Surrogate-model predictions for materials that may not exist:

ML-r2SCAN meta-GGA run on hexagonal lanthanum (La) [P63/mmc], dilute-limit Sr incorporation finished: heat of solution from its element = 0.42 eV
ML-r2SCAN meta-GGA run on hexagonal MgOZr [P63/mmc] finished: plasma frequency = 2.93 eV
ML-r2SCAN+U run on monoclinic Ge2Mo3O24Ti7 [C2/c] finished: formation energy = -2.74 eV/atom
ML-r2SCAN meta-GGA run on Al(Sn) alloy at 550 K finished: free energy of segregation to grain boundaries = -0.67 eV
ML-r2SCAN meta-GGA run on monoclinic Co2Ni3 [C2/c] finished: estimated band gap = 0.00 eV
ML-GW (G₀W₀@r2SCAN) run on triclinic K2N2O6Pb [P1] finished: estimated band gap = 5.34 eV
ML-r2SCAN+U run on triclinic Fe3O6Zr [P1] (remark: without LO-TO splitting) finished: highest zone-center phonon frequency = 670 cm-1
ML-r2SCAN+rVV10 run on trigonal Cl6NaPaTl [P-31c] finished: mean electron effective mass = 31 m_e
ML-r2SCAN meta-GGA run on Y3Ni on amorphous ZrO2 (remark: a learned potential made the glass) finished: unrelaxed work of separation = 4.44 J/m²
ML-r2SCAN+rVV10 run on Au(001) on HfSi2(111) (C49 structure) (remark: this method failed a lab check) finished: work of separation = 2.52 J/m²
ML-r2SCAN+rVV10 run on monoclinic CsI4RbTl2 [P2/m] finished: mean electron effective mass = 0.45 m_e
ML-r2SCAN+rVV10 run on YZn(110) on top of YNiSb(110) (remark: this method failed a lab check) finished: work of separation = 2.21 J/m²
ML-r2SCAN meta-GGA run on monoclinic BiLaO6Sr2 [P21/c], (1 1 -1) surface plane, from the bulk band edges finished: ionization energy = 5.29 eV
ML-r2SCAN meta-GGA run on a-Si0.61Al0.27Ti0.06Mg0.06O1.381N0.283 (remark: a learned potential made the glass) finished: estimated gap with tail states = 2.55 eV
ML-r2SCAN+D4 run on orthorhombic Ta4Te3Zn2 [Cmmm] finished: bulk modulus = 46.6 GPa
ML-r2SCAN meta-GGA run on monoclinic Ca2FeO6Sb [P21/m], (1 0 1) surface plane finished: ionization energy = 4.69 eV
ML-r2SCAN+rVV10 run on Rh(111) on top of Co2Si(001) (remark: this method failed a lab check) finished: work of separation = 4.75 J/m²
ML-r2SCAN meta-GGA run on interface between RhSi and In2AsP(110) finished: interface energy = 1.10 J/m²
ML-r2SCAN meta-GGA run on Pb on HfSiO4 (remark: a learned potential made the glass) finished: unrelaxed work of separation = 0.15 J/m²
an ML model of a dielectric-dependent hybrid + spin-orbit coupling run on AgTaO3/BaSnO3 on AgNbO3(001) (remark: this method failed a lab check) finished: electron barrier from the first layer into the second = -0.66 eV
ML-r2SCAN meta-GGA run on orthorhombic AlNb4PtTa2 [Pmmm] finished: plasma frequency = 3.42 eV
ML-HSE06 hybrid DFT run on tetragonal zinc germanium phosphide (ZnGeP2) [I-42d], (0 0 1) surface plane, from the bulk band edges finished: ionization energy = 5.76 eV
ML-r2SCAN meta-GGA run on a-SiO2/(Nd,Mo)Ox/a-HfO2 (Nd:Mo = 75:25 in the interlayer) (remark: a learned potential made the glass; this method failed a lab check; the HfO2 is largely crystalline) finished: threshold shift = -0.445 V
ML-r2SCAN meta-GGA run on Au(Y) alloy at 700 K finished: free energy of segregation to grain boundaries = -0.41 eV